Predictions of a model fitted to DFT for materials that may not exist (not calculations).

Calculations on Ta4AgN2Si in P-6m2 with ML-DFT (r2SCAN) yield an elastic constant C$_{12}$ of 159 GPa.

Calculations on Nb$_2$Ru$_3$Sb in Cmmm with ML-DFT (r2SCAN) yield an imaginary part of the interband dielectric function at 0.75 eV of 33.

Calculations on Ag3Zn4Ga in P4/mmm with ML-DFT (r2SCAN) yield a root-mean-square Fermi velocity of 13 ×10⁵ m/s.

With ML-DFT (r2SCAN), we obtain for Ta3Re2 in I4/mmm a spin-orbit-corrected cohesive energy E$_{coh}$ of 7.7 eV/atom.

Calculations on MnPd4In in P3m1 with ML-DFT (r2SCAN) yield a universal anisotropy of 1.6.

With ML-DFT (r2SCAN), we obtain for PuPdSi in P-62m an inverse volume compressibility of 107 GPa.

Calculations on FeSeF$_6$ in Immm with ML-r2SCAN+U shifted to the HSE06 gap yield a Δn at 589 nm of 0.09.

With ML-DFT (r2SCAN), we obtain for Ac2RhCu3Sn4 in P-4m2 a ρ × λ (best axis) of 13 ×10⁻¹⁶ Ω m².

With ML-r2SCAN+U and HSE06, we obtain for Ag$_2$Mn$_3$V$_3$O$_{12}$ in C2/c a ν of the strongest IR band of 732 cm^-1.

With ML-r2SCAN+rVV10, we obtain for RaCa$_4$Te$_5$ in I4/mmm an ab-plane effective electron mass of 0.3 m₀.

Calculations on Si$_{14}$H$_{16}$O in P$\bar{1}$ with ML-r2SCAN with spin–orbit coupling yield a VB spin-splitting coefficient α of 0.000 eV Å.

With ML-hybrid DFT (HSE06), we obtain for HgZnSe2 in P-1 an optical reflectivity at photon energies below E$_g$ of 0.21.

With ML-DFT (r2SCAN), we obtain for Ba$_3$La$_4$Gd$_3$Y$_3$PtTe$_{12}$ in R3 a cohesion energy of 4.7 eV/atom.

With ML-HSE06, of the electrons alone, at long wavelengths, we obtain for Ti$_3$CO$_8$ in P2/m a refractive index anisotropy (Δn) of 0.31.

Calculations on Ca$_3$TiAs$_5$ in P6$_3$/mcm with ML-DFT (r2SCAN) yield a minimum plasma frequency of 1.5 eV.

With ML-DFT (r2SCAN), we obtain for TiRhAgAl in I$\bar{4}$m2 a universal anisotropy of 2.5.